Rough figures, taken from calculations and perturbed at random

monoclinic HfO2 (P21/c), Sn on Hf's site next to a vacancy of Hf by approximate HSE06 (remark: the host may rearrange around Sn_Hf–v_Hf(-2); Sn_Hf–v_Hf(-4) may not be converged; Sn_Hf–v_Hf can rearrange into a lower defect) => (-4/-2) level relative to the valence band maximum 2.54 eV